Rough figures, taken from calculations and perturbed at random

| Formula | Space group | System | Method | Remark | Result |
|---|---|---|---|---|---|
| wurtzite GaN | - | diffusion of the In(Ga)-V(Ga) complex, triply negative | approximate DFT-HSE06 | - | ΔE_m for migration in the (0 0 1) plane 1.97 eV |
| zinc-blende GaAs | - | silver diffusing interstitially, singly positive | approximate DFT-r2SCAN | - | 3D migration energy barrier E_m 0.11 eV |
| ordered crystalline InGaZnO4 | - | cobalt diffusing interstitially, doubly positive, unpaired electrons: 3 | approximate DFT-r2SCAN | - | migration energy barrier along the [0 1 0] direction 0.47 eV |
| bcc Nb | - | diffusion of the Zn(Nb)-V(Nb) complex | approximate DFT-r2SCAN | - | 3D migration energy barrier E_m 0.78 eV |
| monoclinic HfO2 | - | indium diffusing interstitially, triply positive | approximate DFT-HSE06 | - | ΔE_m for migration in the (-1 0 2) plane 2.97 eV |
| diamond-cubic Ge | - | sulfur diffusing interstitially, net charge 0 | approximate DFT-r2SCAN | - | 3D migration energy barrier E_m 1.22 eV |
| zinc-blende ZnSe | - | hydrogen diffusing interstitially, singly negative | approximate DFT-HSE06 | - | 3D migration energy barrier E_m 1.51 eV |
| fluorite-type CaF2 | - | platinum diffusing interstitially, doubly positive | approximate DFT-r2SCAN | - | 3D migration energy barrier E_m 2.01 eV |
| bixbyite In2O3 | - | potassium diffusing interstitially, singly positive | approximate DFT-r2SCAN | - | 3D migration energy barrier E_m 1.84 eV |
| LaAlO3 | R-3c | Be migration by the interstitial mechanism, rhombohedral, charge +2 | approximate DFT-r2SCAN | - | 3D migration energy barrier E_m 1.35 eV |
| rhombohedral YOF | - | platinum diffusing interstitially, net charge 0 | approximate DFT-r2SCAN | - | ΔE_m for migration in the (0 0 1) plane 1.66 eV |
| bulk 2H-WS2 | - | chromium diffusing interstitially, singly positive, unpaired electrons: 5 | approximate DFT-HSE06 | - | ΔE_m for migration in the (0 0 1) plane 1.12 eV |
| fcc Au | - | diffusion of the Mg(Au)-V(Au) complex | approximate DFT-r2SCAN | - | 3D migration energy barrier E_m 0.68 eV |
| zinc-blende BN | - | diffusion of the C(N)-V(N) complex, net charge 0 | approximate DFT-r2SCAN | - | 3D migration energy barrier E_m 7.1 eV |
| zinc-blende GaSb | - | zirconium diffusing interstitially, doubly positive, unpaired electrons: 2 | approximate DFT-r2SCAN | If the spin changes on the way, to 0 unpaired electrons, the barrier in r2SCAN could be as low as 1.59 eV | 3D migration energy barrier E_m 1.69 eV |
| rutile SnO2 | - | lanthanum diffusing interstitially, triply positive | approximate DFT-r2SCAN | The lowest form's or the saddle's largest moves, in the smaller cell and then in HSE06, add up to over 0.8 Å, so HSE06's value is less sure | 3D migration energy barrier E_m 2.36 eV |
| Al2O3 | C2/m | S migration by the interstitial mechanism, θ-phase, charge -2 | approximate DFT-r2SCAN | - | migration energy barrier along the [0 1 0] direction 1.69 eV |
| wurtzite BeO | - | diffusion of the F(O)-V(O) complex, triply positive | approximate DFT-HSE06 | The guest and the vacancy have formal charges of one sign, so they may repel, and be kept together only by the definition | ΔE_m for migration in the (0 0 1) plane 2.5 eV |
| garnet Y3Al5O12 | - | helium diffusing interstitially, net charge 0 | approximate DFT-r2SCAN | - | migration energy barrier along the [1 -1 1] direction 1.01 eV |
| α-quartz GeO2 | - | potassium diffusing interstitially, singly positive | approximate DFT-HSE06 | - | migration energy barrier along the [0 0 1] direction 0.25 eV |
| bcc Mo | - | diffusion of the Au(Mo)-V(Mo) complex | approximate DFT-r2SCAN | - | 3D migration energy barrier E_m 1.19 eV |
| wurtzite ZnO | - | arsenic diffusing interstitially, triply positive | approximate DFT-HSE06 | In r2SCAN a form with the displaced host atom further from the guest, or the host further rearranged, lies up to 0.4 eV below the lowest compact form | ΔE_m for migration in the (0 0 1) plane 0.94 eV |
| zircon-type HfSiO4 | - | argon diffusing interstitially, net charge 0 | approximate DFT-r2SCAN | - | migration energy barrier along the [0 0 1] direction 0.24 eV |
| β-Si3N4 | - | germanium diffusing interstitially, net charge 0 | approximate DFT-HSE06 | - | migration energy barrier along the [0 0 1] direction 0.12 eV |